Neural-network predictions (not calculations):

[ML-r²SCAN] Zr2SiRuO8 (No. 46): ε∞ = 6.10
[ML-r²SCAN] Ba6Mn2PdPt9 (No. 62): formation energy per atom = -0.79 eV per atom
[ML-r²SCAN] Sr2InSi2Pb (No. 2): unscreened plasma frequency = 2.73 eV
[ML-r2SCAN+rVV10] Rb4Li2Si3Br18 (I-4): formation energy per atom = -1.36 eV per atom
[ML-r²SCAN] amorphous Al82Sc14Ti4 oxide (remark: a learned potential made the glass): energy of formation = -3.20 eV per atom
[ML-r²SCAN] Ca3LaIr2 (C2/m): unscreened plasma frequency = 2.25 eV
[ML-r2SCAN with HSE06 band edges] V2H on top of GaAs(100) (remark: this method failed a lab check): Schottky barrier height for electrons = 0.62 eV
[ML-r2SCAN+rVV10] Co(0001)/SiC(10−10) (4H type) (remark: this method failed a lab check): work of separation = 3.33 J/m2
[ML-r2SCAN with HSE06 band edges] perovskite CaSnO3, Al_Sn defect, Δμ at the growth limit of lowest defect ΔHf (remark: further charges may be stable): ΔHf (EF = E_VBM + Eg/2) = 1.03 eV
[ML-r2SCAN+rVV10 with HSE06 band edges] Fm-3m NaBr(100) on F-43m ScNiSb(100): valence band discontinuity ΔEv (positive if higher in NaBr) = -4.70 eV
[ML-r2SCAN+rVV10] (112)-oriented Ni(IO3)2 surface (No. 121), from the bulk band edges: VBM depth below vacuum = 6.93 eV
[ML-r2SCAN+rVV10] GeSe(100) (Pnma) deposited on NaCl(110) (Fm-3m), fit 2 (remark: this method failed a lab check): work of separation = 0.27 J/m2
[ML-r²SCAN] (101)-oriented Ta2Ti3Se4 surface (No. 12): surface energy σ = 0.64 J/m2
[ML-r²SCAN] amorphous SiO2/HfO2 with an oxide layer of 75% Ba and 25% In (remark: a learned potential made the glass; this method failed a lab check; the HfO2 is largely crystalline): ΔVth = -1.149 V
[ML-r2SCAN+rVV10 with HSE06 band edges] Ca(111)/thortveitite-structured Y2Si2O7(111): Schottky barrier height for electrons = 1.25 eV
[ML-r2SCAN+rVV10] Y3Al3B4Ru2O20 (No. 35), Vac_O⁰ defect, O-rich chemical potentials: ΔEf = 2.68 eV
[ML-r2SCAN+rVV10] Hf2Ta6V3Te8Ir (C2/m): modulus of rigidity (G) = 38.7 GPa
[ML-r²SCAN] Cd6SnSe8 (No. 1): optical dielectric constant calculated with r2SCAN = 6.69
[ML-PBEsol with spin–orbit coupling] Nb5As6 (No. 36): resistivity ρ at 300 K = 141 micro-ohm cm
[ML-r²SCAN] amorphous Si71Ta24Sr5 oxynitride with 17% N (remark: a learned potential made the glass): estimated bandgap energy with band tails included = 2.80 eV
[ML-r²SCAN] La2Si2P5H (No. 19): optical dielectric constant calculated with r2SCAN = 11.1
[ML-r²SCAN] Rb2CdSiO4 (No. 20): bulk modulus K = 51.4 GPa
[ML-r²SCAN] NiSn4 (No. 152): modulus of rigidity (G) = 28.8 GPa
[ML-r²SCAN] Ra10Mn5Se6S9 (No. 62): modulus of rigidity (G) = 21.9 GPa
[ML-r²SCAN] Hf4Ti3Nb3Ga6 (Cc): estimated energy band gap = 0.00 eV
[ML-GGA-PBEsol] RbSc3Te4 (P-3m1): bulk modulus K = 45.0 GPa
[ML-r²SCAN] Hf4Al18Co2Cu4PbAu2 (No. 216): estimated energy band gap = 0.00 eV
[ML-r²SCAN] Al2TeSe2 (No. 109): optical dielectric constant calculated with r2SCAN = 5.37
[ML-r2SCAN+rVV10] amorphous Si0.68Al0.32O1.43N0.27 (remark: a learned potential made the glass): density ρ = 2.59 g/cc
[ML-r²SCAN] Zn3P2O8 (P-4n2), at 300 K: lattice thermal conductivity without isotope scattering = 2.83 W/m·K
[ML-r²SCAN] (211)-oriented Mg3SiO surface (No. 221): VBM depth below vacuum = 3.34 eV
[ML-r2SCAN and HSE06] Sr2CuFeO3S (No. 129): ε∞ = 5.00